Predictions of a model fitted to DFT for possibly hypothetical materials:

ML-r2SCAN+rVV10 run on Ag (111)/Li2O (110) (antifluorite type) (remark: this method failed a lab check) finished: contact angle = 110 degrees
ML-r²SCAN run on hexagonal niobium germanium carbide (P6_3/mmc, no. 194) (remark: probably metallic, and in good metals electrons carry most of the heat) finished: minimum lattice thermal conductivity = 1.31 W/(m K)
ML-r2SCAN with spin–orbit coupling run on Cs3La2AgS2F6 (P3) finished: conduction spin splitting = 0.1 meV
ML-r²SCAN run on KB5O8 (P21/c), (011) surface finished: filled surface states above valence top = 0.74 eV